Machine-learning estimates, not calculations

Within ML-estimated r2SCAN+rVV10, Ga$_2$Te$_5$(121) (I4/m) with a Nb(110) (Im-3m) overlayer (remark: this method failed a lab check: work of separation) is found to have a work of separation of 2.8 J m-2.